Please note that all values here are machine-learned estimates of the indicated method's results, not actual calculations or measurements. Some random noise has been added.

For the vacancy-dopant cluster Mg2Ge2V in Si, the total binding energy (energy released on assembling the neutral cluster from isolated neutral defects) expected from ML-estimated HSE06 is 5.5 eV.
The table lists the ML-estimated HSE06 pair binding energy for neutral defects (energy cost of separating the pair) for Ni at an interstitial site adjacent to Hf at an interstitial site in indium monophosphide (InP) as 0.8 eV.
Turning to the platinum-ruthenium pair (Pt_i–Ru_i) in cuprite (Cu2O), the ML-estimated HSE06 Eb (positive means attraction) for neutral pair from neutral constituents amounts to about 2.1 eV.
ML-estimated r2SCAN | an extra fluorine atom between lattice sites at the junction of Mo3Ga (relaxed from COD 4003990) and Si(100) (remark: an idealized interface) | segregation energy | -1.09 eV
Result for Cl at an interstitial site next to Zn at an interstitial site in cubic boron arsenide (F-43m, cubic), ML-estimated HSE06 level, pairing energy (positive = bound) for neutral pair from neutral constituents: 1.1 eV.
Next is the (Ru_Si–Nb_Si) defect complex in Si, where ML-estimated HSE06 puts the pair binding energy (isolated defects minus complex) for neutral pair from neutral constituents at 2.3 eV.
The value we adopt for the ML-estimated r2SCAN work of separation after relaxation of Pt-terminated delafossite-structured PtCoO2(0001) coated with Fe(110), with an amount of chlorine equivalent to 0.58 ML at the boundary (remark: not checked against measurements) is about 1.3 J m-2.
We consider an interface holding 9.0 atoms/nm² of oxygen between Pd(111) and TiO2(101) (rutile type) (remark: not checked against measurements), for which the ML-estimated r2SCAN relaxed interfacial work of separation is 0.1 J m-2.
The ML-estimated HSE06 binding energy (> 0 is attractive) for neutral defects for Sr on Cu's site next to interstitial Nb in Cu2O (Pn-3m) is 1.4 eV.
For the complex formed by an Ag interstitial defect and an As-on-O substitution (Ag_i–As_O) in corundum (Al2O3), the binding energy (positive if they attract) (between neutral defects) expected from ML-estimated HSE06 is 5.5 eV.
The value we adopt for the ML-estimated HSE06 binding energy of the complex (neutral pair from neutral constituents, energy released on pairing) of the Fe-Pd pair (Fe_i–Pd_i) in HfO2 (Pca2_1) is 1.2 eV.
ML-estimated r2SCAN puts the interfacial segregation energy (energy at the preferred interface site, taking the semiconductor interior as zero) for the boron-on-Ge substitution at the Ge(110) face beneath a layer of YIn (remark: an idealized interface) at -0.83 eV.
With the ML-estimated HSE06 functional, the pairing energy (isolated defects minus complex) for neutral pair from neutral constituents for a C–Fe defect pair (C_Be–Fe_i) in wurtzite BeO (P6_3mc) works out to about 2.66 eV.
Entry for the Nb(110)/Ru-terminated caesium chloride-structured RuSi(111) interface with 9.4e14 zirconium atoms per square centimetre (remark: not checked against measurements): ML-estimated r2SCAN film-substrate work of separation (including relaxation, with the impurity remaining on the surface where it is more stable) = 3.2 J m-2.
The bulk-to-interface segregation energy obtained with ML-estimated r2SCAN for nitrogen occupying one Si site sitting between the Hf5Ge3 film and the SiGe(100) surface (remark: an idealized interface) is -4.7 eV.
For the scandium interstitial in the interfacial region of Pd/Si(100) (remark: an idealized interface), the interface segregation energy (referenced to the dopant inside the semiconductor, negative if the best interface site attracts it) expected from ML-estimated r2SCAN is -3.2 eV.
We consider TiN(001) in contact with TiSi2(111) (C49 type) across an interface containing an amount of oxygen equivalent to 2/3 ML (remark: not checked against measurements), for which the ML-estimated r2SCAN work of separation after relaxation is 0.1 J m-2.
Estimated Eb (> 0 is attractive) for neutral defects for the (As_O + Zr_Be) complex in wurtzite BeO (ML-estimated HSE06): 4.41 eV.
